# Learned estimates of DFT results for possibly hypothetical materials (not first-principles results)

[ML-r2SCAN+rVV10] glassy Ge-Te-Ga (29 at.% Te and 15 at.% Ga, balance Ge) (remark: a learned potential made the glass): ΔE_form = 0.03 eV atom⁻¹
[ML-r2SCAN+rVV10] glassy SiB₀.₇₃₂N₀.₇₀₇ (2.459 g/cc) (remark: a learned potential made the glass): ΔE_form = -0.34 eV atom⁻¹
[ML-r²SCAN] melt-quenched amorphous Ni-B-Si (18 at.% B and 6 at.% Si, balance Ni) (remark: a learned potential made the glass): ΔE_form = -0.15 eV atom⁻¹
[ML-r2SCAN+rVV10] glassy Si₂₅.₂Al₇.₄Y₄.₅O₅₂.₂N₁₀.₇ (remark: a learned potential made the glass): ΔE_form = -2.75 eV atom⁻¹
[ML-r2SCAN+rVV10] glassy Ga-Te-Ge-Sb (27 at.% Te, 20 at.% Ge and 12 at.% Sb, balance Ga) (remark: a learned potential made the glass): ΔE_form = -0.05 eV atom⁻¹
[ML-r2SCAN+rVV10] glassy S-Se-Sn (19 at.% Se and 8 at.% Sn, balance S) (remark: a learned potential made the glass): ΔE_form = 0.02 eV atom⁻¹
[ML-r2SCAN+rVV10] glassy Ba-Sr-Al-O (cation ratio Ba:Sr:Al = 71:21:8) (remark: a learned potential made the glass): ΔE_form = -2.85 eV atom⁻¹
[ML-r²SCAN] amorphous Mo50Ta38Ni12 (remark: a learned potential made the glass): ΔE_form = 0.17 eV atom⁻¹
[ML-r2SCAN+rVV10] glassy Si:H (5 at.% H, 2.364 g/cc) (remark: a learned potential made the glass): ΔE_form = 0.26 eV atom⁻¹
[ML-r2SCAN+rVV10] glassy Al-Zr-Ta-O (cation ratio Al:Zr:Ta = 58:34:8) (remark: a learned potential made the glass): ΔE_form = -3.36 eV atom⁻¹
[ML-r2SCAN+rVV10] glassy Zn-In-Mg-O (cation ratio Zn:In:Mg = 65:24:11) (remark: a learned potential made the glass): ΔE_form = -1.72 eV atom⁻¹
[ML-r2SCAN+rVV10] glassy Al-Ge-Si-Zn-O (cation ratio Al:Ge:Si:Zn = 50:21:18:11) (remark: a learned potential made the glass): ΔE_form = -2.66 eV atom⁻¹